# Neural-network predictions for materials that may not exist (not calculations)

Calculations on Sc6GeP2S3 (C2/m) with ML-r2SCAN meta-GGA yield a ΔEf of -1.81 eV/atom.

With ML-r2SCAN+rVV10, we obtain for Cd9Hg6H8C2Cl2O20 (P21/c) a ΔEf of -1.04 eV/atom.

With ML-r2SCAN+rVV10, we obtain for Ga7FeH8F32 (P2_1/m) a ΔEf of -2.47 eV/atom.

With ML-r2SCAN meta-GGA, we obtain for ZrV3Cu2Ge4 (Im-3m) a ΔEf of -0.31 eV/atom.

With ML-r2SCAN meta-GGA, we obtain for MgZrIn (I4/mmm) a ΔEf of -0.29 eV/atom.

Calculations on CoVO3 (Pnma) with ML-r2SCAN+U yield a ΔEf of -1.94 eV/atom.

With ML-r2SCAN+rVV10, we obtain for P2O3F4 (Pcca) a ΔEf of -2.56 eV/atom.

Calculations on CuAg2Sn7Te7Pd9 (P-42m) with ML-r2SCAN meta-GGA yield a ΔEf of -0.33 eV/atom.

With ML-r2SCAN+rVV10, we obtain for CeAg3Br7 (Cm) a ΔEf of -1.00 eV/atom.

With ML-r2SCAN meta-GGA, we obtain for Ta4CrGeC2N2 (I4mm) a ΔEf of -0.70 eV/atom.

Calculations on Zr3NiC (Cmcm) with ML-r2SCAN meta-GGA yield a ΔEf of -0.60 eV/atom.

Calculations on Y3SbCo8 (R3m) with ML-r2SCAN meta-GGA yield a ΔEf of -0.11 eV/atom.